Machine-learning estimates (not simulated directly).

When the (310) BaLa4Pd6O20 surface in I23, no. 197 is calculated with ML-r²SCAN, the O adsorption energy (r2SCAN) is 1.70 eV.

When the (120) WNi6Sb surface in Pmm2, no. 25 is calculated with ML-RPBE, the OH adsorption energy (RPBE) is -0.54 eV.

When the (110) surface of Co2CuGe in Fm-3m is calculated with ML-RPBE, the ΔE_S (RPBE) is -1.84 eV.

When the (114) TaAl3Ni12 surface in P4/mmm, no. 123 is calculated with ML-r²SCAN, the DFT-r2SCAN NH3 adsorption energy is -1.23 eV.

We ran an ML model of the study of adsorption in HSE06+D4 (starting from r2SCAN's structures) on the (001) Ti3V4N8 surface in Pmna, no. 53 and found that its ΔE_ads of O (HSE06-D4) is 0.06 eV.

When the (100) Mg3ScO4 surface in Pm-3m, no. 221 is calculated with ML-RPBE, the ΔE_Cl (RPBE) is -2.70 eV.

When the (130) W2Pd surface in Fmmm, no. 69 is calculated with ML-r²SCAN, the C adsorption energy (r2SCAN) is 0.92 eV.

When the (10-10) ZrTa14Ge6Os10C9 surface in P63mc, no. 186 is calculated with ML-RPBE, the ΔE_O (RPBE) is -1.41 eV.

When the (100) surface of Fe3Co2Ir4 in C2/m is calculated with ML-RPBE, the ΔE_H (RPBE) is -0.46 eV.

We ran an ML model of the study of adsorption in HSE06 (starting from r2SCAN's structures) on the (170) surface of Ca2LaMg2 in Cmcm and found that its energy of adsorption of OH from the Heyd–Scuseria–Ernzerhof (HSE06) functional is -2.39 eV.

When the (001) LuTiGe surface in P4/nmm, no. 129 is calculated with ML-r²SCAN, the S adsorption energy (r2SCAN) is -2.58 eV.

When the (031) Y2Cu7 surface in Immm, no. 71 is calculated with ML-RPBE, the ΔE_O (RPBE) is -1.68 eV.

When the (001) ZrYb3S6 surface in C2, no. 5 is calculated with ML-r²SCAN, the H adsorption energy (r2SCAN) is -0.40 eV.

We ran an ML model of the study of adsorption in HSE06+D4 (starting from r2SCAN's structures) on the (110) La2NiAu surface in Fm-3m, no. 225 and found that its ΔE_ads of H (HSE06-D4) is -0.79 eV.

When the (041) PdCoB4 surface in Pbam, no. 55 is calculated with ML-RPBE, the ΔE_H (RPBE) is -0.42 eV.

When the (100) CaFe2SiP surface in I4mm, no. 107 is calculated with ML-RPBE, the ΔE_H (RPBE) is -0.50 eV.